- Bi6CaO4(AsO4)4 in P1: ML-r2SCAN stiffness matrix element C44 33.3 GPa
- LaYTiO5 in No. 164: ML-r2SCAN stiffness matrix element C44 56.5 GPa
- Ba8Mg7GeN2 in No. 139: ML-r2SCAN stiffness matrix element C44 13.5 GPa
- BaMnIrP2 in No. 119: ML-r2SCAN stiffness matrix element C44 39.0 GPa
- V2PdZn in No. 123: ML-r2SCAN stiffness matrix element C44 99.6 GPa
- CsTmSiO4 in Pnma: ML-r2SCAN stiffness matrix element C44 42.6 GPa
- Hf3ZrSiSn3Pt20 in Cmm2: ML-r2SCAN stiffness matrix element C44 84.5 GPa
- Hf6AuSn2 in No. 189: ML-r2SCAN stiffness matrix element C44 84.9 GPa
- Y2Hf in No. 82: ML-r2SCAN stiffness matrix element C44 28.9 GPa
- HfGa2 in No. 123: ML-r2SCAN stiffness matrix element C44 70.3 GPa
- Hf6Zr6Mn3Si8 in No. 35: ML-r2SCAN stiffness matrix element C44 87.8 GPa
- Cu3IrZn4 in P-43m: ML-r2SCAN stiffness matrix element C44 93.3 GPa
- YbPd3 in Pm-3m: ML-r2SCAN stiffness matrix element C44 62.7 GPa
- SrBr2 in No. 164: ML-r²SCAN+rVV10 stiffness matrix element C44 4.5 GPa
- Al2RuSn in Imm2: ML-r2SCAN stiffness matrix element C44 61.9 GPa
- V3CO2 in No. 70: ML-r2SCAN stiffness matrix element C44 125.0 GPa
- Th2Co2Ge2C in No. 12: ML-r2SCAN stiffness matrix element C44 72.5 GPa
- Ba6RuPo2 in No. 164: ML-r²SCAN+rVV10 stiffness matrix element C44 9.8 GPa
- Ba2PdAuGa4 in No. 38: ML-r2SCAN stiffness matrix element C44 15.6 GPa
- La2AgGa2 in No. 12: ML-r2SCAN stiffness matrix element C44 31.1 GPa
- InHf2O6 in No. 164: ML-r2SCAN stiffness matrix element C44 48.0 GPa
- GeAs2Se4 in No. 166: ML-r²SCAN+rVV10 stiffness matrix element C44 24.5 GPa
- V2W3 in No. 139: ML-r2SCAN stiffness matrix element C44 74.6 GPa
- SrPd3 in P-4m2: ML-r2SCAN stiffness matrix element C44 34.9 GPa
- LaMgPt2 in No. 166: ML-r2SCAN stiffness matrix element C44 35.3 GPa
- Fe2CoO6 in C2/c: ML-r2SCAN stiffness matrix element C44 53.7 GPa
- Sc5Co3S4 in No. 127: ML-r2SCAN stiffness matrix element C44 57.9 GPa
- Ca4Rh2Pd in No. 166: ML-r2SCAN stiffness matrix element C44 24.7 GPa
- MgAl4O7 in No. 15: ML-r2SCAN stiffness matrix element C44 67.5 GPa
- Al2Cr3WO14 in No. 60: ML-r2SCAN stiffness matrix element C44 46.3 GPa
- Y2TiAu4O11 in No. 63: ML-r2SCAN stiffness matrix element C44 38.3 GPa
- La3PdRu2 in No. 164: ML-r2SCAN stiffness matrix element C44 17.5 GPa